Surrogate-model predictions

monoclinic HfO₂, Mo-Hf pair (Mo_Hf–Hf_O)
functional: ML-predicted HSE06
binding energy of the complex for (Hf_O-Mo_Hf)′′′′ formed from Hf_O′′ + Mo_Hf′′ (positive = bound): 2.26 eV

h-BN, P-Ca pair (P_N–Ca_B)
functional: ML-predicted HSE06
binding energy of the complex for (Ca_B-P_N)•••• formed from Ca_B• + P_N•• + h⁺ (positive = bound): 3.78 eV

zinc-blende InP (F-43m), B on In's site next to C on P's site
functional: ML-predicted HSE06
binding energy of the complex for (B_In-C_P)•• formed from B_In× + C_P′ + 3 h⁺ (positive = bound): -0.1 eV

4H-SiC, Cu-vacancy pair (Cuᵢ–V_Si)
functional: ML-predicted HSE06
binding energy of the complex for neutral defects (positive = bound): 4.42 eV

diamond cubic Si (Fd-3m), interstitial Cr next to interstitial F
functional: ML-predicted HSE06
binding energy of the complex for (Crᵢ-Fᵢ)•• formed from Crᵢ• + Fᵢ• (positive = bound): -0.07 eV

alpha-quartz GeO₂ (P3₁21), Zr-Nb pair (Zr_Ge–Nb_Ge)
functional: ML-HSE06
binding energy of the complex for (Nb_Ge-Zr_Ge)× formed from Nb_Ge× + Zr_Ge× (positive = bound): 0.25 eV

GaAs, O-Sn pair (Oᵢ–Sn_Ga)
functional: ML-estimated HSE06
binding energy of the complex for Fermi level at the valence band maximum (positive = bound): 0 eV

alpha-Al₂O₃, Si-Nb pair (Si_Al–Nb_Al)
functional: ML-HSE06
binding energy of the complex for (Nb_Al-Si_Al)′′ formed from Nb_Al′ + Si_Al′ (positive = bound): 1.17 eV

sinoite (Si₂N₂O), Cu-C pair (Cu_Si–C_N)
functional: ML-predicted HSE06
binding energy of the complex for (C_N-Cu_Si)′ formed from C_N× + Cu_Si′ (positive = bound): 0.94 eV

bixbyite In₂O₃ (Ia3̄), Se-Ba pair (Se_O–Ba_In)
functional: ML-HSE06
binding energy of the complex for (Ba_In-Se_O)• formed from Ba_In′ + Se_O•• (positive = bound): 1.28 eV

cubic Y₂O₃, Zn-Cd pair (Zn_Y–Cd_Y)
functional: estimated HSE06
binding energy of the complex for (Cd_Y-Zn_Y)′′ formed from Cd_Y′ + Zn_Y′ (positive = bound): 0.02 eV

GaP, W-F pair (W_Ga–F_P)
functional: ML-estimated HSE06
binding energy of the complex for neutral defects (positive = bound): 1.23 eV

CuAu-I ordered InGaAs2 (P-4m2), Mn on In's site next to Ti on Ga's site, an ordered alloy
functional: estimated HSE06
binding energy of the complex for Fermi level at the conduction band minimum (positive = bound): 0.32 eV

wurtzite AlN (P63mc), Mo on Al's site next to a vacancy of N
functional: estimated HSE06
binding energy of the complex for Fermi level in the middle of the gap (positive = bound): 0.83 eV

hexagonal La₂O₃, N-N pair (N_O–N_O)
functional: ML-HSE06
binding energy of the complex for neutral defects (positive = bound): 0.68 eV

beta-Ga2O3 (C2/m), Ga on O's site next to Mg on Ga's site
functional: ML-estimated HSE06
binding energy of the complex for (Ga_O-Mg_Ga)•• formed from Ga_O••• + Mg_Ga′ (positive = bound): 1.57 eV